The numbers that follow are not calculations or measurements: all are machine-learned estimates of what the specified method would give. Some random noise has been added.

The short answer is that the ML-HSE06 pairwise binding energy for the nearest-neighbour configuration of Hf occupying one N site and one Ni atom in place of a host Si atom in Si2N2O (Cmc21) (remark: all defects neutral) is 5.91 eV.
With ML-r2SCAN, the minimum segregation energy (interface minus semiconductor interior, at the most favourable site) for an interstitial Fe atom at the plane of contact between RuO2 and SiGe(110) (remark: an idealized interface) is -2.6 eV.
Modelling Sr on the Ca sublattice with one Cr atom in an interstitial position as its nearest neighbour in fluorite CaF2 (remark: all defects neutral) with ML-HSE06, one finds that the pair binding energy is 1.0 eV.
Based on ML-r2SCAN, the relaxed work of separation for Fe(110) in contact with B-ended TiB2(0001) (aluminium diboride structure) across an interface containing 3.2 atoms of C per square nanometre (remark: not checked against measurements) is estimated at 4.80 J/m2.
Based on ML-HSE06, the interstitial-to-cluster binding energy for germanium containing interstitial Al attached to a dopant-vacancy complex of composition S4V (remark: all defects neutral) is estimated at 2.62 eV.
For the segregation energy (best interface site versus semiconductor bulk, negative values favour pile-up) for Co at an interstitial site at the interface of Ga (α-gallium) on Si(110) (remark: an idealized interface), the ML-r2SCAN value is -2.4 eV.
The relaxed separation energy per unit area that ML-r2SCAN assigns to Ag(111) on Al2O3(0001) (corundum structure) with C at a coverage of 0.16 ML where the two meet (remark: not checked against measurements) is about 0.54 J/m².
For Al at an interstitial site where RhGe meets SiGe(110) (remark: an idealized interface), the dopant segregation energy (best interface site relative to the semiconductor interior, negative if the interface is preferred) at the ML-r2SCAN level of theory is -3.3 eV.
If you need the relaxed work of separation for NiAl(110) in contact with VSi-ended A15-type V3Si(001) across an interface containing 13.0 B atoms per square nanometre (remark: not checked against measurements), ML-r2SCAN gives 2.67 J/m2.
The ML-HSE06 defect-pair binding energy for interstitial C next to one Zr atom in place of a host Ge atom in SiGe (F-43m) (remark: all defects neutral) is 2.5 eV.
For substitutional S on the Si site in the first coordination shell of the Ag_Ge substitutional defect in SiGe, we find the ML-HSE06 neutral-pair binding energy to be 2.2 eV.
Result for an interstitial Mn atom captured by the V_As defect in zinc-blende GaAs, ML-HSE06 level, defect binding energy (pair and separate parts all uncharged, positive means bound): about 2.29 eV.
If you need the binding energy (drop in energy from two distant neutral defects to one neutral pair) for a single Mn interstitial and the Cd_Ge substitutional defect in adjacent positions in the SiGe lattice, ML-HSE06 gives about 1.64 eV.
The ML-HSE06 functional places the pairing energy (isolated neutral defects minus neutral pair, positive if bound) for an extra Ta atom between lattice sites directly beside an extra Fe atom between lattice sites in Si (Fd-3m) at 1.31 eV.
For the Mo(110)/Sr-ended SrHfO3(010) (orthorhombic perovskite structure) junction incorporating Zr at an areal density of 3.0 nm^-2 (remark: not checked against measurements), we find the ML-r2SCAN relaxed separation work (lower of the values for leaving the impurity on the film or on the substrate) to be about 1.37 J/m2.
